V<sub>2</sub>O<sub>5</sub>(001)–Rh(111) interface; ML-r2SCAN+rVV10 (remark: this method failed a lab check); work of adhesion (at most twice the metal's surface energy) 0.99 J/m²
Ce1 K2 Se6 Y2 [C2/m]; ML-r2SCAN+rVV10 shifted to the HSE06 gap; refractive index at long wavelengths 2.29